Values estimated by a neural network for possibly hypothetical materials.

Compound; Space group; System; Method; Remark; Result
HfSnSi2O7; C2; Nb-on-Hf substitution; ML-r2SCAN with HSE06 band edges; further charges may be stable; (0/+1) charge transition level above the VBM 2.0 eV
K10N2ClF3; P-1; -; ML-DFT-r2SCAN; -; εs 12
C3P3Cl3(001) surface; C2/c; -; ML-r2SCAN+D4; -; IP 6.5 eV
glassy SiSeS (atomic ratio Si:Se:S = 32:52:16); -; -; ML-DFT-r2SCAN; a learned potential made the glass; εs 5.5
lanthanum ruthenium palladium carbide La8RuPd2C; P2/m; -; ML-DFT-r2SCAN; -; plasma frequency 2.0 eV
sodium cerium neptunium sulfide Na3Ce2NpS6; C2/m; (120)-oriented surface; ML-DFT-r2SCAN; -; IP 3.0 eV
Be2GeON2; Cmm2; -; ML-DFT-r2SCAN; -; electronic dielectric permittivity εel (r2SCAN meta-GGA) 4.2
YZn/Si(001) stack; -; -; ML-DFT-r2SCAN; -; interfacial energy -0.3 J/m²
sodium cadmium chloride Na3Cd2Cl7; Cmc2_1; -; ML-DFT-r2SCAN; -; electronic dielectric permittivity εel (r2SCAN meta-GGA) 2.9
Cd3O2(SbO3); Pbam; (111) surface; ML-DFT-r2SCAN; -; electron work function 4.3 eV
HfBr4 (hafnium tetrabromide); Pbca; (001)-oriented surface, from the bulk band edges; ML-DFT-HSE06; -; IP 7.9 eV
TiNi6Al5 intermetallic; Pmmm; -; ML-DFT-r2SCAN; -; E_f -0.6 eV atom⁻¹
monolayer h-BN on Ti2CCl2; -; -; ML-r2SCAN+rVV10; -; rigid work of separation 0.3 J/m²
rhodium titanium selenide Rh3Ti2Se2; R-3m; -; ML-r2SCAN+rVV10; -; bulk modulus 116 GPa
chromium germanide CrGe2; P6_222; -; ML-DFT-r2SCAN; -; E_f 0.1 eV atom⁻¹
CrSi2(10-10)/GaBO3(10-11) interface; -; -; ML-r2SCAN+rVV10; this method failed a lab check; W_sep 1.8 J/m²